None of the values below was calculated or measured; each is a machine-learned estimate of what the named method would yield. Some random noise has been added.

Property: relaxed film-substrate work of separation; system: Fe(110) on O-ended PdCoO2(0001) with 5.8e14 atoms/cm² of silicon trapped beneath the film (remark: this method has passed no lab check, and failed one on pairs that react); surrogate r2SCAN+rVV10 value: 3.4 J m-2.
At the surrogate HSE06 level, the binding energy of the added interstitial for the F_i defect attached to a cluster of one Ge substituted next to a vacancy in Si (remark: all defects neutral) is about 2.9 eV.
For a film of Cr(110) on MgO(110) with a sheet density of 8.0e14 fluorine atoms per cm² at the interface (remark: not checked against measurements), the surrogate r2SCAN impurity-modified work of separation is 1.33 J m-2.
Estimated solute segregation energy (energy with the dopant at its preferred interface site less that with it in the semiconductor) for the Te_Si substitutional defect at the junction of Sc2Pt and Si(111) (remark: an idealized interface) (surrogate r2SCAN): about -1.5 eV.
What does surrogate r2SCAN give for the impurity-modified work of separation of an interface holding 2.9e14 atoms/cm² of sulfur between Au(001) and MoB2(10-14) (remark: not checked against measurements)? 0.84 J m-2.
The surrogate HSE06 binding energy E_b (energy released on pairing) for neutral defects for a sulfur-on-carbon substitution next to a beryllium-on-silicon substitution in 4H-silicon carbide is 5.6 eV.
